These calculated values have been blurred a little, so none is exact.

The approximate r2SCAN with HSE06 band edges electron Schottky barrier for a Sc3In/AlGaN2(10-10) Schottky junction (remark: this method failed its lab check) is 2.16 eV.
Note that the approximate HSE06 ΔE_seg (bulk Ge → interface) for phosphorus replacing germanium or silicon at the interface of Si0.5Ge0.5 grown on (001)-oriented germanium (1.55×10¹⁴/cm²) (remark: the alloy is an ordered stand-in) is -0.21 eV.
Within approximate r2SCAN+rVV10, the unrelaxed W_sep for monolayer WS2 on Y(10-10) comes to about 1.7 J/m².
For a system consisting of Sb for Si in plane 2 (site 4, with 1 Ti and 4 Si as neighbours) at a contact of amorphous Ti0.50Si0.50 on Si, sample 15, the approximate r2SCAN (VASP, relaxed) change in n-type Schottky barrier height is about -0.27 eV.
Q: What is the approximate r2SCAN E_form(vacancy) for vacancy-mediated Mo diffusion on the Al sublattice in Al (Fm-3m, No. 225, fcc)? A: 0.8 eV.
Approximate r2SCAN+rVV10 with HSE06 band edges predicts the hole Schottky barrier for single-layer MoSe2 contacted by Fe(110) (remark: this method failed a lab check: a barrier's change between two contacts, against spectra) to be 0.93 eV.
We consider migration of the Cr interstitial in Si3N4 (P63/m, No. 176, β-phase, 1+ charge state, unpaired electrons: 5), for which the approximate r2SCAN migration barrier along [0 0 1] is about 0.12 eV.
